Approximate values from a learned model.

Q: What does ML-r²SCAN+rVV10 with HSE06 band edges give for Mn on La's site in La4N2Se3 [C2/c] (in the growth that favours it most) (remark: further charges may be stable)?
A: The formation energy with the Fermi level at midgap is 1.8 eV.